# ML estimates for known or invented materials (not simulated directly)

Pmmn Cu3Al(100) on P42/mnm SnO2(100); ML-r²SCAN+rVV10 with HSE06 band edges (remark: this method failed a lab check); electron injection barrier -0.4 eV